Surrogate-model predictions

compound	space group	case	theory	result
cubic BN	-	Ca on B's site next to S on N's site	ML-HSE06	binding energy (Fermi level at mid-gap) 0.66 eV
ferroelectric orthorhombic HfO2	-	Mg_Hf-Te_O complex	estimated HSE06	reaction energy gain for Mg_Hf(-2) + Te_O(+2) → Mg_Hf–Te_O(0) 2.1 eV
4H-SiC	-	V_Si vacancy paired with an extra, interstitial Cl atom	estimated HSE06	binding energy evaluated at mid-gap 3.93 eV
quartz (SiO2)	P3221	Cd on Si's site next to Re on Si's site	estimated HSE06	fixed-charge binding energy (q = +2) 2.21 eV